monolayer HfSe2 on Tl(10-10) by ML-r2SCAN+rVV10 => unrelaxed interfacial cleavage energy 0.48 J/m²
amorphous Zr49Nb29Si22 oxide by ML-r2SCAN with HSE06's shift (remark: a learned potential made the glass; this method failed a lab check) => estimated Tauc band gap 4.51 eV
tetragonal Cs₂CoO₃ [P4mm] by ML-r2SCAN+U (remark: without LO-TO splitting) => highest Γ-point phonon frequency 724 cm^-1
tetragonal U₃Si₂C₂ [I4/mmm], (101) face by ML-r2SCAN => surface energy 1.73 J/m²